TiTa3Sn2C2 (Pnma, orthorhombic)
functional: ML-r²SCAN
reflectance R(λ_dip): 43.4 %

Zr3Sc2B10Sb5 (C2, monoclinic)
functional: ML-r²SCAN
C66: 89.0 GPa

Rh3Sn (P63/mmc, hexagonal)
functional: ML-r²SCAN
vibrational contribution to the free energy at 1000 K: -409 meV per atom

SrVOS2 (C2/m, monoclinic)
functional: ML-r²SCAN
DOS(EF): 0.214 per eV per atom

In5Pt2 (P63/mmc, hexagonal)
functional: ML-r²SCAN
P-wave velocity VP: 3.53 km s⁻¹

Na4TiPtF12 (P42/mnm)
functional: ML-r²SCAN
highest polar LO phonon frequency: 671 1/cm

Ca2V9Pb3O29 (I4/mmm, tetragonal)
functional: ML-r²SCAN+U
DOS(EF): 0.139 per eV per atom

HgCd2Se2S (Cmc21), interstitial H, in the growth that favours it most
functional: ML-r²SCAN+rVV10 with HSE06 band edges
remark: further charges may be stable
formation energy at the VBM for charge state 0: 1.59 eV

Mo6IrPt (Amm2, orthorhombic)
functional: ML-r²SCAN
Curie–Weiss temperature: 101 K

RaNbF7 (P21/m, monoclinic)
functional: ML-r²SCAN
optical refractive index: 1.565

Ba2YTlS5 (Cmc21, orthorhombic)
functional: ML-r²SCAN
largest longitudinal piezoelectric modulus d: 8.0 pC/N

CsBi3O4Cl2 (P-1, triclinic)
functional: ML-r²SCAN+rVV10
gap to the next-higher conduction band: 0.37 eV